Estimates, from a fitted model

Columns: ML-estimated fundamental gap [electronvolts]; ML-estimated polycrystalline Young's modulus [GPa]; ML-estimated formation enthalpy [eV/at.]; ML-estimated bulk modulus B [GPa]
Cd(SnO₃)₂, 3.02 159 -1.65 160
TiTl₂Hg₂Cl₈, 2.52 20.8 -1.24 19
SbCl, 1.53 19.6 -0.55 17
Ni0.25Pd0.75S, 0.55 89 -0.43 110
MgP₀.₈V₁.₂H₁₆O₁₀, 3.42 42.7 -1.30 35
monoclinic LaLi₁₈C₄N₆Cl₃O₈ (space group C2/c, #15), 5.03 58 -1.66 41
In₁.₉₁Zn₀.₀₉O₃, 3.58 166 -1.90 170
cubic HoN₀.₉₉O₀.₀₁ (space group Fm-3m, #225), 1.88 313 -1.97 180
Zn₀.₉Mg₀.₁S, 3.67 82 -1.11 75
Li₀.₈K₀.₂ZnP, 2.02 111 -0.64 56
Mo0.67PbW0.33O4, 3.45 63 -1.84 64
CsBi3Te5, 0.16 37.1 -0.38 26
YCd₂.₂₅Mg₀.₇₅P₃, 1.24 92 -0.72 64
Ga₂Ag₂SnS₆, 2.32 48.4 -0.62 39
Cl₄SeTl₆, 2.10 21.6 -0.87 21
Cs₃Ca₃AlAs₄, 1.38 31.3 -0.96 25